compound	space group	system	functional	remark	result
NaAuH₃	P1̄, no. 2	In-on-H substitution	ML-DFT-HSE06	further charges may be stable	(0/−) charge transition level above the VBM 2.00 eV
Mo on a CdZnTe₂(110) substrate	-	-	ML-DFT-r2SCAN	-	interfacial energy 1.54 J/m²
Pbam PbZrO3(100) on F-43m ZnTe(100), fit 2	-	-	ML-r2SCAN+rVV10 with HSE06 band edges	-	valence band offset of PbZrO₃ with respect to ZnTe -1.12 eV
S-Si-As-Te glass (21 at.% Si, 13 at.% As and 12 at.% Te, balance S)	-	-	ML-DFT-HSE06	a learned potential made the glass	estimated energy gap excluding band tails 2.66 eV